{"formula": "amorphous Mg63Si25Sc12 oxynitride with 20% N", "xc": "ML-DFT (r2SCAN)", "remark": "a learned potential made the glass", "ΔEf [eV/atom]": -2.58}